Cu6VNbS8 (space group P21), S vacancy; ML-DD-RSH-CAM (remark: further charges may be stable); (0/−1) CTL above the VBM: 2.3 eV